Surrogate-model predictions

We ran estimated r2SCAN+rVV10 on the RuO2(110)–Hf(0001) interface (remark: this method has passed no lab check, and failed one on pairs that react) and found that its ideal work of separation (W_sep) is 5.72 J m⁻².

When Fm-3m BaTe(100) on R-3c TeO3(01-12) is calculated with estimated r2SCAN+rVV10, the separation work is 2.1 J m⁻².